Estimates, from a fitted model

# ML-estimated formation enthalpy [eV/atom]; ML-estimated modulus of compression [GPa]
Hg2C18S5Cl18: -0.06 10
SrHo2Ge4Cl2O11: -2.61 90
Fe(HO)3 (space group #14): -1.26 56
Pd3Sn0.9In0.1: -0.53 160
AlCo3Bi6: -0.01 71
Bi7Ni3: -0.02 51
Zr0.92Mn0.08N (space group #225): -1.80 230
LaCl2: -2.46 36
Lu6Fe23: -0.11 120
Ho5Sb3 (space group #193): -1.09 70
Sr4Sb2O (space group #139): -1.72 46
Rh2Sb5: -0.37 110
CeGe2O6 (space group #12): -2.52 140
C2Se3N4O4 (space group #15): -0.01 12
CsBrCl2: -1.27 9
V4Fe2S13: -0.78 45
ZrPd2: -0.77 150
Cs3Ba2Mn2H3F18: -2.91 21
ZrCe2: -0.08 34
SnCu8S6: -0.31 72
AuCo (space group #221): 0.11 170
Ti3N: -1.05 160
Dy3In4As3P4: -0.86 68
Pb2.51Sn0.49O4: -1.28 47
OH4AgF3: -1.36 26
Ba7NaNb3B2O18: -3.10 80
S7Fe: -0.18 16
TaAsO5: -2.26 67
Tl6As4S9: -0.30 20
YbZn4: -0.31 66
Sr7H12Br2: -0.94 38
HoPt: -1.19 120